# Properties predicted by machine learning for real and hypothetical materials (not calculations)

ML-DFT-r2SCAN run on Pt4AgAu(11-20) surface (P3m1, no. 156) finished: surface energy per unit area = 1.6 J m⁻²